A fitted model's guesses (not calculations)

Compound  Space group  Method  Bulk resistivity at room temperature [uOhm cm]
Hf5O2  C2/c  ML-DFT (PBEsol)  70
Ba$_3$Al$_2$Zn$_2$  #71  ML-r2SCAN meta-GGA  111
La$_2$NbZn$_6$In$_3$  #221  ML-r2SCAN meta-GGA  39.7
Y$_2$Ti$_{14}$Sb$_3$N$_{14}$  #85  ML-DFT (PBEsol)  45.3
Co$_{12}$Pt$_4$N$_3$  #139  ML-PBEsol + spin-orbit coupling  36.3
Ho3Pd4Sn4  Immm  ML-r2SCAN meta-GGA  53
Nb4N3  R-3m  ML-r2SCAN meta-GGA  35.7
Hf$_8$ZrTi$_3$B$_{24}$  #191  ML-PBEsol + spin-orbit coupling  6.8